These calculated values have been blurred a little, so none is exact

{"compound": "HZO (HfZrO4)", "space_group": "Pc, #7", "system": "N–Y defect pair (N_O–Y_Zr), an ordered alloy", "method": "approximate hybrid DFT (HSE06)", "pair binding energy (N_O[-1] + Y_Zr[-1] → (N_O-Y_Zr)[-2], energy released on pairing) [eV]": -0.53}